Output of a DFT surrogate for real and hypothetical materials (not calculations):

- Ir(111) in contact with SrMoO$_4$(112): ML-r2SCAN+rVV10 with HSE06 band edges electron barrier 1.6 eV
- Re(0001) in contact with KBr(001): ML-r2SCAN+rVV10 with HSE06 band edges electron barrier 2.2 eV